Task: estimate the ML-r2SCAN+U result for VMn₂YO₈ (I-4).
Answer: predicted direct band gap 1.64 eV

Q: What does ML-r2SCAN+rVV10 give for NaScSiO4 (Pnma)?
A: The predicted direct band gap is 5.13 eV.